ScCl3 (Ibca) | ML-r²SCAN+rVV10 | hole effective mass: 1.92 m₀
rhombohedral ordered ZnTe₀.₅Se₀.₅ (R3m) | ML-HSE06 with spin-orbit coupling where it matters, averaged at 300 K, over all directions | HSE06 mean hole effective mass mh*: 0.43 m₀